Machine-learning estimates, not calculations

YNi$_{2}$ (111)/cubic ZrO$_{2}$ (110) junction by ML-predicted r2SCAN+rVV10 (remark: this method failed a lab check: work of separation) → separation work 2.35 J/m²
ScGe (010)/Cu (100) junction by ML-predicted r2SCAN+rVV10 → separation work 2.32 J/m²
Rh (110)/Fe$_{3}$Al$_{2}$Si$_{4}$ (021) junction by ML-predicted r2SCAN+rVV10 → separation work 4.95 J/m²
HfN (100)/YPd$_{3}$ (110) junction by ML-predicted r2SCAN+rVV10 → separation work 2.84 J/m²